Approximate values: calculated results with some random noise added.

Going by approximate r2SCAN meta-GGA, the E_mig within the (1 0 0) plane for S migration by the interstitial mechanism in ZrO2 (P21/c, monoclinic, charge -2) (remark: r2SCAN's barrier changed by +0.90 eV from the smaller supercell to the larger, so it may not be converged in the cell's size; The r2SCAN search in 240 sites also met a path whose top is at only about 1.1 eV) should be about 1.94 eV.
The approximate r2SCAN meta-GGA result for the E_mig within the (1 0 0) plane of interstitial C diffusion in monoclinic hafnium oxide (No. 14, monoclinic, -2 charge state) is 2.53 eV.
Our approximate r2SCAN meta-GGA estimate of the migration barrier for 3D diffusion for interstitial Ru diffusion in cubic gallium arsenide (No. 216, zinc-blende, +2 charge state) (remark: At the highest saddle the closed shell isn't the lowest electronic state; If the spin changes on the way, to 2 unpaired electrons, the barrier in r2SCAN in the smaller cell could be as low as 1.29 eV; If the spin changes on the way, to 4 unpaired electrons, the barrier in r2SCAN in the smaller cell could be as low as 1.36 eV) is about 1.62 eV.
The migration barrier for 3D diffusion that approximate r2SCAN meta-GGA assigns to interstitial Ge diffusion in cubic silicon carbide (No. 216, 3C, +4 charge state) is 4.19 eV.
With approximate HSE06 hybrid DFT, the migration barrier for 3D diffusion for As migration by the vacancy mechanism in GaP (F-43m, zinc-blende, on P's site, paired with a vacancy of P, charge -1) is 2.62 eV.
The approximate r2SCAN meta-GGA functional places the migration barrier for 3D diffusion for diffusion of the Ta_Ni-V_Ni complex in cubic nickel (No. 225, fcc) at about 1.74 eV.
For interstitial P diffusion in cubic boron nitride (No. 216, zinc-blende, -1 charge state) (remark: The r2SCAN search in the smaller supercell gave a path whose top lies 0.3 eV above this path's highest saddle in that same cell), the migration barrier for 3D diffusion at the approximate r2SCAN meta-GGA level of theory is about 5.5 eV.
